Surrogate-model predictions

compound, functional, ideal work of separation [J/m2]
Cu2GeS3 (010) [Cc] on ScNiBi (110) [F-43m], ML-r²SCAN+rVV10, 1.7
TaC (100) [Fm-3m] on Ti2AlN (10-10) [P63/mmc], ML-r²SCAN+rVV10, 1.6